Estimated by a model fitted to DFT

- polar orthorhombic HfO2, Lu atom occupying a Hf site next to an O vacancy: ML-predicted HSE06 binding energy for Lu_Hf(-1) + v_O(+1) → Lu_Hf–v_O(0) 0.51 eV